# Neural-network predictions for known or invented materials

Task: estimate the ML-r2SCAN result for the (010) face of BeCl4Sr [P2_1/c, #14].
Answer: IP 7.9 eV

Task: estimate the ML-r2SCAN result for the (100) face of AlCd3In2Sb3Se3 [Pmn2_1, #31].
Answer: IP 5.2 eV

Q: What does ML-r2SCAN give for the (101) face of N4OSiThY2 [I4/mcm, #140]?
A: The IP is 4.8 eV.

Q: What does ML-r²SCAN+rVV10 give for the (010) surface of ZnMg2Te3 [Imm2]?
A: The IP is 5.9 eV.